Estimated by a model fitted to DFT

NiAs(10-11)/MgGeP2(100) | ML-estimated r2SCAN+rVV10 (remark: this method failed a lab check: work of separation) | ideal work of separation (W_sep): 1.54 J/m^2
TbMg(111)/ZrB12(111) | ML-estimated r2SCAN+rVV10 | ideal work of separation (W_sep): 4.19 J/m^2
LaLuO3(100)/LaRhO3(001) | ML-estimated r2SCAN+rVV10 | ideal work of separation (W_sep): 2.93 J/m^2
Ag2F(10-10)/InGaSb2(100) [zincblende (110)] | ML-estimated r2SCAN+rVV10 (remark: this method failed a lab check: work of separation) | ideal work of separation (W_sep): 0.97 J/m^2
Sn-terminated CaSnO3(010) covered by CoAl(110) | ML-estimated r2SCAN+rVV10 (remark: this method failed a lab check: a work of adhesion's change between two substrates) | separation work: 2.14 J/m^2
LiPb(10-11)/BaHI(001) | ML-estimated r2SCAN+rVV10 (remark: this method failed a lab check: work of separation) | ideal work of separation (W_sep): 0.27 J/m^2
InTe(111)/V2GaC(0001) | ML-estimated r2SCAN+rVV10 | ideal work of separation (W_sep): 2.61 J/m^2
Ti2GaN(0001)/Ta4N5(100) | ML-estimated r2SCAN+rVV10 | ideal work of separation (W_sep): 4.2 J/m^2
KO(110)/BaSnO3(110) | ML-estimated r2SCAN+rVV10 | ideal work of separation (W_sep): 0.94 J/m^2
Li(111)/Ti3InN(111) | ML-estimated r2SCAN+rVV10 | ideal work of separation (W_sep): 1.97 J/m^2
Zn2PN3(100)/YFeO3(110) | ML-estimated r2SCAN+rVV10 | ideal work of separation (W_sep): 1.72 J/m^2
TaAs2(20-1)/Nb5N6(10-12) | ML-estimated r2SCAN+rVV10 | ideal work of separation (W_sep): 1.76 J/m^2
NaHF2(01-12)/AlInAs2(100) [zincblende (110)] | ML-estimated r2SCAN+rVV10 | ideal work of separation (W_sep): 0.58 J/m^2
Mo2N(001)/MgSiAs2(001) | ML-estimated r2SCAN+rVV10 (remark: this method failed a lab check: work of separation) | ideal work of separation (W_sep): 2.35 J/m^2
Ti3Al(0001)/ScAl3N4(010) [wurtzite (11-20)] | ML-estimated r2SCAN+rVV10 (remark: this method failed a lab check: work of separation) | ideal work of separation (W_sep): 2.57 J/m^2
ScPd3(100)/VRh3(111) | ML-estimated r2SCAN+rVV10 | ideal work of separation (W_sep): 4.1 J/m^2